Estimated by a model fitted to DFT

{"compound": "Ge", "system": "substitutional Mn atom paired with a substitutional N atom", "method": "estimated HSE", "pair binding energy (positive means attraction) for (Mn_Ge–N_Ge)^{0} from Mn_Ge^{0} + N_Ge^{0} [eV]": 1.41}
{"compound": "2H-WSe2", "system": "Cr interstitial paired with the Ni interstitial", "method": "ML-predicted HSE", "pair binding energy (positive means attraction) for (Cr_i–Ni_i)^{1+} from Cr_i^{1+} + Ni_i^{0} [eV]": 0.21}
{"compound": "monoclinic ZrO2", "system": "C substitutional on O paired with a Na substitutional on Zr", "method": "surrogate HSE", "pair binding energy (positive means attraction) for Fermi energy at the conduction band edge [eV]": -1.84}
{"compound": "θ-Al2O3", "system": "O vacancy defect paired with the Cr interstitial", "method": "ML-estimated HSE", "pair binding energy (positive means attraction) for Fermi energy at mid-gap [eV]": 0.99}
{"compound": "zinc-blende InP", "space_group": "F-43m", "system": "Ge on In's site next to a vacancy of In", "method": "ML-HSE", "pair binding energy (positive means attraction) for neutral defects [eV]": 1.23}
{"compound": "Si", "system": "substitutional Ag atom paired with a substitutional La atom", "method": "estimated HSE", "pair binding energy (positive means attraction) for (Ag_Si–La_Si)^{1-} from Ag_Si^{0} + La_Si^{1-} [eV]": 1.69}
{"compound": "wurtzite GaN", "space_group": "P63mc", "system": "As on N's site next to Lu on Ga's site", "method": "ML-predicted HSE", "pair binding energy (positive means attraction) for (As_N–Lu_Ga)^{4+} from As_N^{1+} + Lu_Ga^{0} + 3 h⁺ [eV]": 0}
{"compound": "monoclinic HfO2", "space_group": "P21/c", "system": "Sc on Hf's site next to Si on Hf's site", "method": "ML-HSE", "pair binding energy (positive means attraction) for (Sc_Hf–Si_Hf)^{2-} from Sc_Hf^{1-} + Si_Hf^{1-} [eV]": 0.07}
{"compound": "InGaZnO4", "space_group": "P2/m", "system": "Sn on Zn's site next to Zr on Ga's site, an ordered alloy", "method": "ML-estimated HSE", "pair binding energy (positive means attraction) for Fermi energy at the valence band edge [eV]": -0.53}
{"compound": "ZnO", "system": "Se substitutional on O paired with the C interstitial", "method": "estimated HSE", "pair binding energy (positive means attraction) for Fermi energy at the conduction band edge [eV]": 0.05}
{"compound": "C", "space_group": "Fd-3m, no. 227", "system": "Cl interstitial paired with the Na interstitial", "method": "ML-estimated HSE", "pair binding energy (positive means attraction) for (Cl_i–Na_i)^{2+} from Cl_i^{1+} + Na_i^{1+} [eV]": -0.35}
{"compound": "rutile SnO2", "system": "Ca substitutional on Sn paired with a Sb substitutional on Sn", "method": "ML-estimated HSE", "pair binding energy (positive means attraction) for (Ca_Sn–Sb_Sn)^{1-} from Ca_Sn^{2-} + Sb_Sn^{1+} [eV]": 1.01}
{"compound": "rhombohedral perovskite LaAlO3", "system": "K interstitial paired with the Na interstitial", "method": "estimated HSE", "pair binding energy (positive means attraction) for (K_i–Na_i)^{2+} from K_i^{1+} + Na_i^{1+} [eV]": -0.03}
{"compound": "HfZrO4", "space_group": "Pc", "system": "Mg on Zr's site next to Na on Hf's site, an ordered alloy", "method": "estimated HSE", "pair binding energy (positive means attraction) for (Mg_Zr–Na_Hf)^{1+} from Mg_Zr^{1+} + Na_Hf^{0} [eV]": 1.36}
{"compound": "α-BeO", "system": "Mg substitutional on Be paired with the N interstitial", "method": "ML-predicted HSE", "pair binding energy (positive means attraction) for (Mg_Be–N_i)^{1+} from Mg_Be^{0} + N_i^{1+} [eV]": 0.5}
{"compound": "Si2N2O", "space_group": "Cmc21", "system": "N on O's site next to Sb on Si's site", "method": "estimated HSE", "pair binding energy (positive means attraction) for (N_O–Sb_Si)^{2-} from N_O^{1-} + Sb_Si^{1-} [eV]": -0.34}
{"compound": "cubic Y2O3", "system": "F substitutional on O paired with the C interstitial", "method": "estimated HSE", "pair binding energy (positive means attraction) for (F_O–C_i)^{3-} from F_O^{1-} + C_i^{2-} [eV]": 0.68}
{"compound": "wurtzite AlN", "space_group": "P63mc", "system": "Ge on Al's site next to interstitial Co", "method": "ML-predicted HSE", "pair binding energy (positive means attraction) for neutral defects [eV]": 1.74}
{"compound": "zinc-blende GaAs", "space_group": "F-43m", "system": "Be on Ga's site next to interstitial K", "method": "ML-estimated HSE", "pair binding energy (positive means attraction) for neutral defects [eV]": 1.72}
{"compound": "tetragonal SrTiO3", "space_group": "I4/mcm, no. 140", "system": "C substitutional on Sr paired with an In substitutional on Ti", "method": "ML-estimated HSE", "pair binding energy (positive means attraction) for (C_Sr–In_Ti)^{3-} from C_Sr^{2-} + In_Ti^{1-} [eV]": 0.16}
{"compound": "quartz (SiO2)", "space_group": "P3_221, no. 154", "system": "Cd substitutional on Si paired with a P substitutional on Si", "method": "surrogate HSE", "pair binding energy (positive means attraction) for (Cd_Si–P_Si)^{0} from Cd_Si^{1-} + P_Si^{1+} [eV]": 1.67}
{"compound": "zinc-blende SiGe", "space_group": "F-43m", "system": "Al on Ge's site next to S on Si's site, an ordered alloy", "method": "ML-predicted HSE", "pair binding energy (positive means attraction) for (Al_Ge–S_Si)^{1+} from Al_Ge^{1-} + S_Si^{2+} [eV]": 1.2}
{"compound": "CuAu-I ordered InGaAs2", "space_group": "P-4m2", "system": "W on In's site next to Zn on Ga's site, an ordered alloy", "method": "ML-estimated HSE", "pair binding energy (positive means attraction) for (W_In–Zn_Ga)^{0} from W_In^{1+} + Zn_Ga^{1-} [eV]": 0.3}
{"compound": "β-Ga2O3", "system": "As substitutional on O paired with an In substitutional on Ga", "method": "surrogate HSE", "pair binding energy (positive means attraction) for Fermi energy at the conduction band edge [eV]": -0.04}